Ca3P4O13 (#15) by ML-r2SCAN → electronic permittivity 2.60